Surrogate-model predictions for known or invented materials.

According to ML-r²SCAN+rVV10, BaPb5Te6 (space group C2/m, #12) has an elastic stiffness C44 of 26.0 GPa.
According to ML-DFT (r2SCAN), Y2ScNb2O8F3 (space group P-1) has an elastic stiffness C44 of 69.1 GPa.